Machine-learning estimates, not calculations

Crystal, Space group, Case, Method, Remark, Transition level above valence band (0/-2) [eV]
beta-Si3N4, P63/m, Al on Si's site next to interstitial Li, surrogate HSE06, shallow levels aren't counted, 5.25